Predictions of a model fitted to DFT for real and hypothetical materials (not calculations):

ML-DFT-r2SCAN run on FeHfRhZr (space group F-43m) finished: plasma frequency ωp = 4.50 eV
ML-DFT-r2SCAN run on Ni2Sc3Zn3 (space group Pmm2) finished: plasma frequency ωp = 3.71 eV
ML-DFT-r2SCAN run on Co4Fe5Ir2La16Pt2 (space group P-4) finished: plasma frequency ωp = 1.50 eV
ML-r²SCAN+rVV10 run on CoTe6Ti2 (space group P-62m) finished: plasma frequency ωp = 2.39 eV
ML-r²SCAN+rVV10 run on Sc2Te4U (space group C2/m) finished: plasma frequency ωp = 1.13 eV
ML-DFT-r2SCAN run on CaBi5Rh2 (space group Immm) finished: plasma frequency ωp = 3.45 eV
ML-DFT-r2SCAN run on SSb5Sc6 (space group C2/m) finished: plasma frequency ωp = 2.95 eV
ML-DFT-r2SCAN run on Cu15Zn4In (space group P4/mmm) finished: plasma frequency ωp = 8.14 eV
ML-DFT-r2SCAN run on Ba6N4O9Ru2Sc4 (space group Imm2) finished: plasma frequency ωp = 1.35 eV
ML-DFT-r2SCAN run on InLi6Rh2 (space group I4/mmm) finished: plasma frequency ωp = 4.82 eV
ML-DFT-r2SCAN run on Pt3Sb (space group I4/mmm) finished: plasma frequency ωp = 2.96 eV
ML-r²SCAN+rVV10 run on SrLa5Sb6 (space group C2/m) finished: plasma frequency ωp = 2.35 eV